Calculated results with some random noise added

Crystal & Space group & Case & Functional & Charge transition level (+2/+1) below the conduction band minimum [eV] \\
\hline
wurtzite GaN & P63mc & complex of Mn at a site normally held by Ga and the Be_i defect at nearest-neighbour separation & approximate HSE06 & 2.73 \\